Estimates, from a fitted model

For each compound: ML-estimated band gap [eV]; ML-estimated highest Γ-point phonon frequency [cm⁻¹]; ML-estimated formation energy [eV/atom]; ML-estimated volume per atom [Å^3]; ML-estimated melting point [K]
Sr$_6$TeSe$_5$ is 3.65 161 -2.27 31 2150
CsScS2 is 3.18 347 -2.01 26 1730
Nd$_{0.3}$La$_{0.7}$SF is 2.62 356 -3.33 18.7 1858
Mn$_3$Ho$_2$P$_4$S$_{16}$ is 2.45 577 -0.93 22 1142
LiCsS$_5$ is 2.46 560 -0.71 26 586
BaGe(GaO3)2 is 4.59 863 -2.43 13.5 1717
WS0.2Se1.8 is 1.66 375 -0.65 20 1601
C$_{5.4}$N$_{0.6}$Cl$_6$ is 3.26 1669 -0.02 19.3 441
Ge0.85Sn0.15 is 0.40 286 0.02 24 848
Zn$_2$SrGe$_2$O$_7$ is 4.41 866 -2.20 14.1 1567
SrZr(PS4)2 is 2.47 598 -1.10 24 1209
Fe$_2$SeO is 1.30 516 -0.85 14.9 1367
Ba$_2$ZrS$_6$ [P4$_2$/nmc] is 2.35 464 -1.78 25 1504
Cu$_2$HgGe$_{0.94}$Sn$_{0.06}$S$_4$ is 1.36 388 -0.39 20 1186
MoTe$_{1.8}$S$_{0.2}$ [P6$_3$/mmc] is 0.98 362 -0.38 24 1424
Ge$_{0.04}$Pb$_{0.96}$Se is 0.23 45.8 -0.49 29 1298